Surrogate-model predictions

Compound  Symmetry  Case  Theory  Result
HfO2  Pca21  Sn_Hf substitution paired with Y in place of one Hf atom  estimated HSE06  fixed-charge binding energy for Sn_Hf(0) + Y_Hf(-1) → Sn_Hf–Y_Hf(-1) 0.07 eV
θ-Al2O3  -  Be_i-F_i complex  estimated HSE06  pair binding energy (Be_i(+2) + F_i(0) → Be_i–F_i(+2)) 0.39 eV
SiC  P63mc  vacancy-assisted As on Si sites (with V_Si) [+3], 4H  surrogate r2SCAN  hopping barrier for long-range diffusion 5.98 eV